compound & space group & system & theory & remark & charge-state transition level (0/-) referenced to the VBM [eV] \\
\hline
orthorhombic Ba2 Ga6 O11 & No. 58 & palladium on the barium site & ML-HSE06 & further charges may be stable & 2.91 \\
trigonal Ge3 N4 & No. 159 & gold on the nitrogen site & ML-HSE06 & further charges may be stable & 2.90 \\
monoclinic H8 N4 Th5 & No. 12 & hydrogen-on-thorium antisite defect & ML-r2SCAN with HSE06 band edges & further charges may be stable & 0.97 \\
triclinic Be1 Ca5 Mg1 Mn11 P12 & No. 1 & antimony on the manganese site & ML-DD-RSH-CAM & further charges may be stable & 1.35 \\
La2CuGaS5 & Cmc21 & Ga on La's site & ML-r2SCAN with HSE06 band edges & further charges may be stable & 1.39 \\
monoclinic Li3 Nb1 O4 & No. 15 & vacancy on the oxygen sublattice & ML-r2SCAN with HSE06 band edges & further charges may be stable & 4.75 \\
monoclinic Cd1 Cu2 S3 Se1 Si1 & No. 8 & lithium on the cadmium site & ML-r2SCAN with HSE06 band edges & further charges may be stable & 0.11 \\
trigonal In1 O3 Si1 & No. 162 & nitrogen on the oxygen site & ML-DD-RSH-CAM & further charges may be stable & 3.04 \\
monoclinic Ge3 Hf1 O16 Ti4 & No. 8 & fluorine on the oxygen site & ML-r2SCAN with HSE06 band edges & further charges may be stable & 4.02 \\
orthorhombic Bi1 F1 O1 & No. 62 & fluorine-on-oxygen antisite defect & ML-r2SCAN+rVV10 with HSE06 band edges & further charges may be stable & 3.71 \\
triclinic C₃₂H₂₈F₆N₈O₄Zn & No. 2 & sulfur on the fluorine site & ML-HSE06 & further charges may be stable & 2.20 \\
orthorhombic Ga1 In1 O4 Zn1 & No. 63 & lithium on the zinc site & ML-r2SCAN with HSE06 band edges & further charges may be stable & 1.22 \\
monoclinic Ba1 Pd2 S4 & No. 11 & chlorine on the sulfur site & ML-DD-RSH-CAM & further charges may be stable & 1.25 \\
monoclinic Ca1 H2 O7 P2 & No. 15 & carbon on the oxygen site & ML-HSE06 & further charges may be stable & 3.30 \\
tetragonal B2 Mg3 N4 & No. 82 & nitrogen self-interstitial & ML-r2SCAN with HSE06 band edges & further charges may be stable & 2.02 \\
zircon-type HoPO₄ & - & zirconium on the holmium site & ML-HSE06 & further charges may be stable; 4f levels left out & 7.63 \\